Machine-learning estimates, not calculations

[surrogate HSE06] HfO2 (hafnia) in Pca21, no. 29, defect pair of the O self-interstitial and Y at the Hf position (remark: shallow levels aren't counted): transition level above valence band (+1/-1) = 1.15 eV
[surrogate HSE06] β-gallium(III) oxide in C2/m, no. 12, defect pair of P at the Ga position and Fe at the Ga position (remark: shallow levels aren't counted): transition level above valence band (+1/-1) = 4.1 eV
[surrogate HSE06] GaN (gallium(III) nitride), defect pair of the Mn interstitial and O at the N position (remark: shallow levels aren't counted): transition level above valence band (+3/+2) = 0.9 eV
[surrogate HSE06] alpha-quartz silicon dioxide in P3221, no. 154, defect pair of the Na interstitial and Mg at the Si position (remark: shallow levels aren't counted): transition level above valence band (0/-1) = 2.1 eV
[ML-HSE06] 4H-SiC in P63mc, Mg on Si's site next to S on Si's site (remark: shallow levels aren't counted): transition level above valence band (-1/-2) = 3.06 eV
[ML-estimated HSE06] α-aluminum oxide, defect pair of Sc at the Al position and Cl at the O position (remark: shallow levels aren't counted): transition level above valence band (0/-1) = 7.26 eV
[surrogate HSE06] AlN (aluminum nitride), defect pair of a N vacancy and Cl at the N position (remark: shallow levels aren't counted): transition level above valence band (0/-1) = 5.11 eV
[ML-HSE06] monoclinic zirconium dioxide, defect pair of Mg at the Zr position and C at the Zr position (remark: shallow levels aren't counted): transition level above valence band (0/-2) = 1.7 eV
[estimated HSE06] h-BN in P63/mmc, B on N's site next to Sn on B's site (remark: shallow levels aren't counted): transition level above valence band (+3/+1) = 0.17 eV